| Formula | Method | Remark | Work of adhesion [J/m^2] |
|---|---|---|---|
| Ta2Pd3Te5 in bilayer form | ML-r2SCAN+rVV10 | this method failed a lab check | 0.355 |
| bilayer Ta3SI7 | ML-r2SCAN+rVV10 | this method failed a lab check | 0.262 |
| CrS2 in bilayer form | ML-r2SCAN+rVV10 | this method failed a lab check | 0.387 |
| Sr2CoO2Br2 in bilayer form | ML-r2SCAN+rVV10 | this method failed a lab check | 0.334 |
| bilayer YPS4 | ML-r2SCAN+rVV10 | this method failed a lab check | 0.217 |
| As2S2O in bilayer form | ML-r2SCAN+rVV10 | this method failed a lab check | 0.289 |
| NaTaCl6 in bilayer form | ML-r2SCAN+rVV10 | this method failed a lab check | 0.217 |
| VNiSe5 in bilayer form | ML-r2SCAN+rVV10 | this method failed a lab check | 0.369 |
| Hf3Se2 in bilayer form | ML-r2SCAN+rVV10 | this method failed a lab check | 0.502 |
| bilayer CoPS3 | ML-r2SCAN+rVV10 | this method failed a lab check | 0.294 |
| TaBrSe4 in bilayer form | ML-r2SCAN+rVV10 | this method failed a lab check | 0.278 |
| bilayer CrTe2 | ML-r2SCAN+rVV10 | this method failed a lab check | 0.509 |